ML estimates for materials that may not exist:

crystal & space group & functional & result \\
\hline
Cs₄CoO₃ & Cc, monoclinic & ML-r2SCAN+U & dE_g/dP 117 meV/GPa \\
Si32H28Rh2O6S2 & P-1 & ML-r2SCAN + spin-orbit coupling & conduction-band spin splitting 0 meV \\
LaPd₆Al & P4/mmm, tetragonal & ML-r2SCAN & C_abs/V of a small sphere in water (400–700 nm) 13 μm²/μm³ \\
SrAs3 & R-3m & ML-r2SCAN & interband contribution to ε2 at 3 eV 13 \\